Values estimated by a neural network for possibly hypothetical materials (not calculations):

Ga6La2Se9S3 (space group P2_1/c, No. 14) by ML-r2SCAN+D4 => static dielectric constant κ 13.4
ScAuO (space group P4/nmm, No. 129) by ML-r2SCAN+rVV10 => G 32.8 GPa
Zn3Ca3Te2O12 garnet, Li on the Ca site by ML-DD-RSH-CAM (remark: further charges may be stable) => charge-state transition level (0/1-) referenced to the VBM 2.16 eV
WIr2Sc4Ge (space group P3m1, No. 156) by ML-r2SCAN => G 53 GPa
melt-quenched amorphous Ti0.57Hf0.35Ta0.08O2.04 by ML-r2SCAN+rVV10 (remark: a learned potential made the glass) => formation energy relative to the pure elements -3.43 eV atom⁻¹
SnPt2CaSi (space group P4/nmm, No. 129) by ML-r2SCAN => E_f -0.93 eV atom⁻¹
Be2Pd3Si4 (space group Imm2, No. 44) by ML-r2SCAN => intrinsic resistivity at 300 K 22.3 μΩ cm
Pt2PdB (space group Cmcm, No. 63) by ML-r2SCAN => predicted electronic band gap 0.00 eV
amorphous Sb38S54Se8 by ML-r2SCAN+rVV10 (remark: a learned potential made the glass) => formation energy relative to the pure elements -0.19 eV atom⁻¹
Ca2CuF6 (space group P-1, No. 2), (0 1 1) slab, from the bulk band edges by ML-r2SCAN => VBM depth below vacuum 6.98 eV
YSc2Fe18Sn2Pt9 (space group I-4m2) by ML-r2SCAN => predicted electronic band gap 0.00 eV
melt-quenched amorphous Ta0.2Ge0.36As0.44 by ML-r2SCAN with HSE06's shift (remark: a learned potential made the glass; this method failed a lab check) => predicted optical band gap Eg from the Tauc plot 1.26 eV
W2LaN5 (space group Pbcn, No. 60) by ML-r2SCAN => predicted electronic band gap 1.47 eV
CeO2(110)/Al4CO4(110) heterostructure by ML-r2SCAN+rVV10 with HSE06 band edges => VBM of CeO2 relative to Al4CO4 -0.94 eV
SnO2 (space group Immm, No. 71), (0 0 1) slab by ML-r2SCAN => VBM depth below vacuum 7.73 eV
SnScLi (space group P6_3mc, No. 186) by ML-r2SCAN => G 45.2 GPa
SiAs2O7NH3 (space group P3, No. 143) by ML-r2SCAN+rVV10 => E_f -1.44 eV atom⁻¹
HgSc3B5 (space group R-3m, No. 166), (01-15) slab by ML-r2SCAN => work function φ 3.64 eV
Bi2RhCa2 (space group C2/m, No. 12) by ML-r2SCAN+rVV10 => ωp 2.88 eV
ZnS0.125Te0.875/Cd0.625Mg0.375Se, strained to GaSb (001) by ML-HSE06+SOC (remark: this method failed a lab check) => CBM of Cd0.625Mg0.375Se relative to ZnS0.125Te0.875 -0.78 eV
monolayer GaSe on NiSi2(111) by ML-r2SCAN+rVV10 with HSE06 band edges (remark: this method failed a lab check) => Schottky barrier to the conduction band 1.20 eV
Sc4Ge2N (space group I4/mmm) by ML-r2SCAN => intrinsic resistivity at 300 K 82 μΩ cm
SnO2(110) covered by LaCd(110) by ML-r2SCAN+rVV10 (remark: this method failed a lab check) => work of separation 2.82 J m-2
Ni alloyed with B (T = 800 K) by ML-r2SCAN => Gibbs energy of GB segregation -1.59 eV
AlAg3Sr4 (space group Pmm2, No. 25), (0 0 1) slab by ML-r2SCAN => oxygen adsorption energy calculated with the r²SCAN functional -2.02 eV
monoclinic Sm2Ge2O7 (space group C2/m), paired Sm-on-Ge and Ge-on-Sm antisites, charge: 0 by ML-r2SCAN => E_f (close antisite pair) 3.51 eV
La2AgZn4Al3 (space group P-4m2) by ML-r2SCAN => K0 77 GPa
melt-quenched amorphous Sr0.84Ga0.16O1.08 by ML-HSE06 (remark: a learned potential made the glass) => predicted band gap including tail states 3.86 eV
HfN(100)/CaMg2As2(0001) by ML-r2SCAN+rVV10 with HSE06 band edges (remark: this method failed a lab check) => Schottky barrier to the conduction band 0.28 eV
melt-quenched amorphous Sr0.56As0.08Se0.36 by ML-r2SCAN+rVV10 (remark: a learned potential made the glass) => formation energy relative to the pure elements -1.53 eV atom⁻¹
YLaTeO6 (space group P321, No. 150) by ML-r2SCAN => G 50 GPa
Zn4Cu2Be3 (space group P-3m1, No. 164) by ML-r2SCAN, quasi-harmonic to first order => r2SCAN-calculated average linear thermal expansivity at T = 300 K 17.6 ppm/K